# Learned estimates of DFT results for real and hypothetical materials (not first-principles results)

ML-r2SCAN+rVV10 with HSE06 band edges predicts that bismuth oxyselenide (112)/zinc tin arsenide (110) has a valence offset (film less substrate) of -1.00 eV.
ML-r2SCAN+rVV10 with HSE06 band edges predicts that Fm-3m SnTe(100) on P42/mnm SnO2(100), fit 3 has a valence offset (film less substrate) of 3.74 eV.
ML-r2SCAN+rVV10 with HSE06 band edges predicts that yttrium platinum antimonide (110)/strontium molybdate (001) has a valence offset (film less substrate) of 4.78 eV.
ML-r2SCAN+rVV10 with HSE06 band edges gives silicon carbide (111)B (F-43m)/copper zinc germanium selenide (101) a valence offset (film less substrate) of -0.83 eV.